Estimates for ideal, clean interfaces

We ran ML-r2SCAN+rVV10 on CoPt(100) [P4/mmm] on CdP2(110) [Pna2_1] (remark: this method failed a lab check: work of separation) and found that its work of interfacial separation is 2.3 J/m2.
We ran ML-r2SCAN+rVV10 on Pm-3m VIr3(111) on Pm-3m NdCd(100) and found that its work of interfacial separation is 3.8 J/m2.
We ran ML-r2SCAN+rVV10 on SnO(001) [P4/nmm] on Sr2NI(11-20) [R-3m] and found that its work of interfacial separation is 0.3 J/m2.
We ran ML-r2SCAN+rVV10 on ZrN(100) [Fm-3m] on ZrSe2(0001) [P-3m1] (remark: this method failed a lab check: work of separation) and found that its work of interfacial separation is 1.4 J/m2.
We ran ML-r2SCAN+rVV10 on Li(111) [Im-3m] on Ti2O(0001) [P-3m1] and found that its work of interfacial separation is 2.7 J/m2.
We ran ML-r2SCAN+rVV10 on PdTe2(0001) [P-3m1] on Hf(10-10) [P6_3/mmc] and found that its work of interfacial separation is 2.7 J/m2.
We ran ML-r2SCAN+rVV10 on Nb2B3(010) [Cmcm] on PtSn2(111) [Fm-3m] and found that its work of interfacial separation is 2.5 J/m2.
We ran ML-r2SCAN+rVV10 on a Cd(0001) coating on PdSi(011) (MnP type) (remark: this method has passed no lab check, and failed one on pairs that react) and found that its work of separation (WoS) is 1.6 J/m2.
We ran ML-r2SCAN+rVV10 on Pnma PdGe(011) on P63/mmc Re(10-10) and found that its work of interfacial separation is 3.2 J/m2.
When NbAu2(10-11) [P6/mmm] on Zr2Si(001) [I4/mcm] is calculated with ML-r2SCAN+rVV10, the work of interfacial separation is 3.7 J/m2.
We ran ML-r2SCAN+rVV10 on F-43m NiMnSb(111) on Pm-3m Ti3AlC(100) and found that its work of interfacial separation is 3.2 J/m2.
When HfB2(10-11) [P6/mmm] on YSi(010) [Cmcm] is calculated with ML-r2SCAN+rVV10, the work of interfacial separation is 2.9 J/m2.
When Ag(100) [Fm-3m] on TaB(010) [Cmcm] is calculated with ML-r2SCAN+rVV10, the work of interfacial separation is 3.1 J/m2.
When CrB4(001) [Pnnm] on VTc(110) [Pm-3m] is calculated with ML-r2SCAN+rVV10, the work of interfacial separation is 5.2 J/m2.
We ran ML-r2SCAN+rVV10 on CoSi2(110) [Fm-3m] on Y2C(10-14) [R-3m] and found that its work of interfacial separation is 2.7 J/m2.
We ran ML-r2SCAN+rVV10 on P6/mmm BaAg5(0001) on F-43m LiAlSi(110) (remark: this method failed a lab check: work of separation) and found that its work of interfacial separation is 1.5 J/m2.
We ran ML-r2SCAN+rVV10 on PtSb(10-11) [P6_3/mmc] on PtTe2(0001) [P-3m1] and found that its work of interfacial separation is 1 J/m2.
We ran ML-r2SCAN+rVV10 on Ta3B2(111) [P4/mbm] on InP(110) [F-43m] (remark: this method failed a lab check: work of separation) and found that its work of interfacial separation is 2.8 J/m2.
When P63/mmc Ti(0001) on P6422 TaSi2(10-11) is calculated with ML-r2SCAN+rVV10, the work of interfacial separation is 4.6 J/m2.
We ran ML-r2SCAN+rVV10 on P4/mbm Nb3B2(110) on I-42d AgInSe2(101) (remark: this method failed a lab check: work of separation) and found that its work of interfacial separation is 2.9 J/m2.
When a Zn(0001) coating on SrHfO3(001) (orthorhombic perovskite type) is calculated with ML-r2SCAN+rVV10 (remark: this method failed a lab check: a work of adhesion's change between two substrates), the work of separation (WoS) is 0.8 J/m2.
When Pr2O2Te(101) [I4/mmm] on BaS3(101) [P-42_1m] is calculated with ML-r2SCAN+rVV10, the work of interfacial separation is 0.8 J/m2.
We ran ML-r2SCAN+rVV10 on MgPd(100) [Pm-3m] on Co(111) [Fm-3m] and found that its work of interfacial separation is 2.9 J/m2.
We ran ML-r2SCAN+rVV10 on TiB2(10-11) [P6/mmm] on ZnWO4(110) [P2/c] (remark: this method failed a lab check: work of separation) and found that its work of interfacial separation is 1.9 J/m2.
We ran ML-r2SCAN+rVV10 on CoPt(100) [P4/mmm] on Al(111) [Fm-3m] and found that its work of interfacial separation is 4.4 J/m2.
We ran ML-r2SCAN+rVV10 on Ti2N(210) [P4_2/mnm] on Ti2AlC(0001) [P6_3/mmc] and found that its work of interfacial separation is 4.4 J/m2.
We ran ML-r2SCAN+rVV10 on SnS2(0001) [P-3m1] on BeSe(110) [F-43m] and found that its work of interfacial separation is 0.2 J/m2.
When Mo3B2(100) [P4/mbm] on Mo2C(111) [Pbcn] is calculated with ML-r2SCAN+rVV10, the work of interfacial separation is 5.2 J/m2.
When Fm-3m NaF(100) on P42/mnm SnO2(110) is calculated with ML-r2SCAN+rVV10, the work of interfacial separation is 1 J/m2.
We ran ML-r2SCAN+rVV10 on LiC(101) [Immm] on CdF2(110) [Fm-3m] and found that its work of interfacial separation is 1.2 J/m2.
When ScSe(100) [Fm-3m] on Zr(0001) [P6_3/mmc] is calculated with ML-r2SCAN+rVV10, the work of interfacial separation is 2.2 J/m2.
We ran ML-r2SCAN+rVV10 on Ru(0001) [P6_3/mmc] on V3S(110) [I-42m] and found that its work of interfacial separation is 4.4 J/m2.